# Output of a DFT surrogate for possibly hypothetical materials

With ML-r2SCAN, quasi-harmonic to first order, we obtain for As$_2$CaMn$_2$ [No. 11] a mean linear thermal expansion at 300 K by r2SCAN of 14.4 10⁻⁶/K.
Calculations on MgN$_2$Sn [No. 166] with ML-r²SCAN yield a mean linear thermal expansion at 300 K of 9.2 ppm/K.
Calculations on B$_8$PtRh$_7$ [No. 129] with ML-r²SCAN yield a mean linear thermal expansion at 300 K of 7.3 ppm/K.
Calculations on Pd3Co3Si2 [P-6m2] with ML-r2SCAN, quasi-harmonic to first order yield a mean linear thermal expansion at 300 K by r2SCAN of 13.5 10⁻⁶/K.
With ML-r2SCAN, quasi-harmonic to first order, we obtain for Mg$_4$O$_9$Ta$_2$ [No. 165] a mean linear thermal expansion at 300 K by r2SCAN of 8.2 10⁻⁶/K.
With ML-r²SCAN, we obtain for LiO$_2$Rb$_5$Te [No. 123] a mean linear thermal expansion at 300 K of 29.1 ppm/K.
With ML-r2SCAN+rVV10, quasi-harmonic to first order, we obtain for AsP$_2$Y$_3$ [No. 164] a mean linear thermal expansion at 300 K by r2SCAN of 9.3 10⁻⁶/K.
Calculations on Be$_2$FeSi [No. 225] with ML-r²SCAN yield a mean linear thermal expansion at 300 K of 12.8 ppm/K.
Calculations on BeGa$_2$O$_4$ [No. 148] with ML-r2SCAN, quasi-harmonic to first order yield a mean linear thermal expansion at 300 K by r2SCAN of 1.7 10⁻⁶/K.
Calculations on IrNi$_{11}$Si$_{12}$ [No. 1] with ML-r2SCAN, quasi-harmonic to first order yield a mean linear thermal expansion at 300 K by r2SCAN of 9.1 10⁻⁶/K.
Calculations on Mn6Fe9CoCu9Si [Pm] with ML-r2SCAN, quasi-harmonic to first order yield a mean linear thermal expansion at 300 K by r2SCAN of 13.6 10⁻⁶/K.
With ML-r2SCAN, quasi-harmonic to first order, we obtain for YSc3Bi12O24 [Ia-3] a mean linear thermal expansion at 300 K by r2SCAN of 9.2 10⁻⁶/K.
With ML-r2SCAN, quasi-harmonic to first order, we obtain for Sc2Mn8Si5N5 [Immm] a mean linear thermal expansion at 300 K by r2SCAN of 10.0 10⁻⁶/K.
With ML-r2SCAN, quasi-harmonic to first order, we obtain for CaFe$_3$Si$_2$ [No. 191] a mean linear thermal expansion at 300 K by r2SCAN of 10.6 10⁻⁶/K.
With ML-r2SCAN, quasi-harmonic to first order, we obtain for Ge$_6$MnNi$_7$Tm$_2$ [No. 164] a mean linear thermal expansion at 300 K by r2SCAN of 14.0 10⁻⁶/K.
Calculations on Mg$_4$N$_9$SiTa$_3$ [No. 2] with ML-r2SCAN, quasi-harmonic to first order yield a mean linear thermal expansion at 300 K by r2SCAN of 7.7 10⁻⁶/K.
With ML-r2SCAN, quasi-harmonic to first order, we obtain for Au$_2$CdLu [No. 35] a mean linear thermal expansion at 300 K by r2SCAN of 16.3 10⁻⁶/K.
Calculations on AgBaGa$_2$Zn [No. 28] with ML-r2SCAN, quasi-harmonic to first order yield a mean linear thermal expansion at 300 K by r2SCAN of 19.1 10⁻⁶/K.
Calculations on La3Au3As4 [I-43d] with ML-r2SCAN, quasi-harmonic to first order yield a mean linear thermal expansion at 300 K by r2SCAN of 15.5 10⁻⁶/K.
With ML-r2SCAN, quasi-harmonic to first order, we obtain for olivine-type GeLiO$_4$Sc a mean linear thermal expansion at 300 K by r2SCAN of 12.1 10⁻⁶/K.
With ML-r²SCAN, we obtain for chalcopyrite AsGa$_2$Sb a mean linear thermal expansion at 300 K of 7.1 ppm/K.
Calculations on PaS$_4$Sc [No. 12] with ML-r2SCAN+rVV10 yield a mean linear thermal expansion at 300 K of 10.4 ppm/K.
Calculations on Mg$_5$Si$_3$ [No. 193] with ML-r²SCAN yield a mean linear thermal expansion at 300 K of 16.4 ppm/K.
With ML-r²SCAN, we obtain for MnPd [No. 123] a mean linear thermal expansion at 300 K of 12.7 ppm/K.